Estimated by a model fitted to DFT

a film of P6_3/mmc Pt2B(10-10) on Pnma lanthanum yttrium oxide (001) was studied in estimated r2SCAN+rVV10 (remark: this method failed a lab check: work of separation), where its work of separation per unit area equals 2 J m⁻². a film of P6/mmm La10Si8O3(10-10) on Pm-3m MgPd(110) was studied in estimated r2SCAN+rVV10, where its work of separation per unit area equals 1.97 J m⁻². a film of Im-3m lithium(100) on I4/mmm Mn2Au(110) was studied in estimated r2SCAN+rVV10, where its work of separation per unit area equals 1.81 J m⁻². a film of P-3m1 silicon ditelluride (10-10) on P-1 HZO(101) [baddeleyite (-101)] was studied in estimated r2SCAN+rVV10 (remark: this method failed a lab check: work of separation), where its work of separation per unit area equals 0.45 J m⁻². a film of Ccce AuSn4(010) on P4/mmm iron palladium (101) was studied in estimated r2SCAN+rVV10, where its work of separation per unit area equals 2.19 J m⁻². a film of Pm-3m PrCd(110) on P4_2/n Zr3Si(100) was studied in estimated r2SCAN+rVV10, where its work of separation per unit area equals 2.49 J m⁻². Within estimated r2SCAN+rVV10, a film of P4/mbm yttrium tetraboride (100) on P6_3/mmc molybdenum disulfide (0001) (remark: this method failed a lab check: work of separation) is found to have a work of separation per unit area of 0.95 J m⁻². a film of Fm-3m niobium nitride (100) on Imma BaAg2(121) was studied in estimated r2SCAN+rVV10, where its work of separation per unit area equals 1.18 J m⁻².